- amorphous Hf52Ta39Ni9 oxide: ML-r2SCAN+rVV10 (remark: a learned potential made the glass) mass density ρm 8.6 g cm⁻³
- Cu2NiSnO5(001) slab (C2/m, #12): ML-r2SCAN+U γ_surf 0.8 J/m^2